Task: estimate the ML-r2SCAN meta-GGA result for Sr2Y2O5 in Ima2 (at 300 K).
Answer: isotopically pure lattice thermal conductivity 2.75 W/(m K)

Q: What does ML-r2SCAN meta-GGA give for CdBeTe2 in I-42d?
A: The mean lattice thermal conductivity with one isotope of each element at 300 K by the Boltzmann equation in r2SCAN is 6.8 W/(m K).

Q: What does ML-r2SCAN+rVV10 give for GeHgLi₂Te₄ in I-42m (at 300 kelvin)?
A: The isotopically pure lattice thermal conductivity is 1.50 W/(m K).

Task: estimate the ML-r2SCAN meta-GGA result for MgO₈PbS₂ in P2₁/c (at 300 kelvin).
Answer: isotopically pure lattice thermal conductivity 1.24 W/(m K)